Crystal	Space group	Method	Average electron effective mass [m₀]
ordered Cs$_{0.5}$Rb$_{0.5}$Sr$_2$OsS$_5$	No. 71	ML-r²SCAN	2.61
Zr$_2$ON$_2$	No. 5	ML-r²SCAN	0.75
GaPdSeF$_{13}$	No. 2	ML-r2SCAN+rVV10	9.2
ordered K$_{0.5}$Rb$_{1.5}$SrHgSb$_2$	No. 26	ML-r2SCAN+rVV10	0.152
CaIrO$_4$	No. 2	ML-r²SCAN	5.0
Rb$_2$SrTa$_2$O$_7$	No. 139	ML-r²SCAN	0.49
BaCaSc2F10	I4/mmm	ML-r²SCAN	6.7
ZnBiInCl$_6$	No. 123	ML-r2SCAN+rVV10	0.72